Rough figures, taken from calculations and perturbed at random

approximate r2SCAN predicts that interstitially diffusing N in the -1 charge state in bulk 2H-WSe2 has an energy barrier for diffusion (excluding formation) (within the (0 0 1) plane) of 2.16 eV.